Rough figures, taken from calculations and perturbed at random

wurtzite AlN (space group P63mc), Si on Al's site next to a vacancy of Al / approximate HSE / (+2/+1) thermodynamic transition level above the valence band edge: -0.06 eV
monoclinic ZrO2 (space group P21/c), Nb on Zr's site next to Si on Zr's site / approximate HSE / (+1/0) thermodynamic transition level above the valence band edge: 3.92 eV
HfSiO4 (space group I41/amd), P on Si's site next to a vacancy of Hf / approximate HSE (remark: P_Si–v_Hf(-5) may not be converged; P_Si–v_Hf can rearrange into a lower defect) / (−3/−5) thermodynamic transition level above the valence band edge: 6.86 eV
α-quartz SiO2 (space group P3_221), O_i-O_i / approximate HSE / (−1/−2) thermodynamic transition level above the valence band edge: 5.51 eV
diamond cubic Si (space group Fd-3m), Bi_Si-Bi_Si / approximate HSE / (+2/+1) thermodynamic transition level above the valence band edge: 1.19 eV
beta-Ga2O3 (space group C2/m), Fe on Ga's site next to Zn on Ga's site / approximate HSE / (+2/+1) thermodynamic transition level above the valence band edge: 0.38 eV
tetragonal ZrSiO4 (space group I4_1/amd), P_Si-La_Zr / approximate HSE / (0/−2) thermodynamic transition level above the valence band edge: 5.52 eV
wurtzite ZnO (space group P6_3mc), H_i-Al_Zn / approximate HSE (remark: at or just beyond a band edge in HSE06) / (+2/0) thermodynamic transition level above the valence band edge: 2.64 eV
m-HfO2, Ti_Hf-Lu_Hf / approximate HSE / (−1/−2) thermodynamic transition level above the valence band edge: 4.07 eV
InGaZnO4 (space group P2/m), Al on Ga's site next to Li on Zn's site, an ordered alloy / approximate HSE / (+1/0) thermodynamic transition level above the valence band edge: 0.4 eV
HfZrO4 (space group Pc), C on O's site next to Sc on Hf's site, an ordered alloy / approximate HSE / (+2/+1) thermodynamic transition level above the valence band edge: 2.93 eV
2H-WS2 (space group P63/mmc), C on S's site next to a vacancy of W / approximate HSE / (−1/−2) thermodynamic transition level above the valence band edge: 1.45 eV